1. cubic ErSb(100) contact to rhombohedral AlF$_3$(0001): ML-r2SCAN+rVV10 with HSE06 band edges (remark: this method failed a lab check; 4f levels left out) electron barrier 2.76 eV